Estimates, from a fitted model

Columns: ML-estimated bulk modulus [GPa]; ML-estimated Hill shear modulus [GPa]; ML-estimated room-temperature thermal conductivity [W/(m K)]; ML-estimated Debye temperature [K]
CuGe2Sn3, 65 26.5 30.1 240
cubic DyNi4P12 [Im-3, #204], 140 86 7.9 530
LaNbI2O3, 39 21.1 1.58 210
Rb3SrBr2F15, 17 8.2 0.58 180
Ni(BH4)2, 19 10.8 4.43 360
GdGa6Bi4O7, 71 30.1 8.4 220
CdSb2Se4, 32 13.3 0.75 160
HfTe0.92S0.08, 110 59 2.41 270